Estimated by a model fitted to DFT

We ran ML-estimated r2SCAN+rVV10 on a HfC(100) (Fm3̄m)/LaInO₃(001) (Pnma) junction (remark: this method failed a lab check: work of separation) and found that its work of separation is 2.1 J/m². When a Pt₂Si(101) (I4/mmm)/ScNbO₄(010) (P2/c) junction is calculated with ML-estimated r2SCAN+rVV10 (remark: this method failed a lab check: work of separation), the work of separation is 0.7 J/m².